Estimates, from a fitted model

Columns: ML-estimated formation enthalpy [eV/atom]; ML-estimated room-temperature thermal conductivity [W/(m K)]
Ni₁₉Ru is 0.00, 86
Pt₃S₂ is -0.29, 22.7
ScS₂ is -1.80, 4.18
Sr₃Gd₄ is -0.03, 2.66
LiNb₂ is 0.11, 29.0
YOBr is -3.31, 3.88
Mg₁₇Pb₄ is -0.12, 26.7
RhHg is 0.00, 63
KNaO is -1.36, 2.67
Al₃Cr₂As₂P₃ is -0.59, 4.10
Mg5Si3 is -0.21, 6.1
TiLi is 0.07, 26.0
Zr₄Pt₅ is -1.08, 5.0
manganese disilicide (MnSi₂) (I4/mcm) is -0.26, 11.2
Fe51Gd14 is -0.08, 11.7